Machine-learning estimates, not calculations

ML-r2SCAN+rVV10 predicts that Pt3Te4(0001) (R-3m) grown on GaAs(110) (F-43m) (remark: this method failed a lab check: work of separation) has a work of separation per unit area of 0.3 J m⁻². ML-r2SCAN+rVV10 gives Pd3Sn(100) (Pm-3m) grown on Mo2N(001) (I4_1/amd) a work of separation per unit area of 3.4 J m⁻².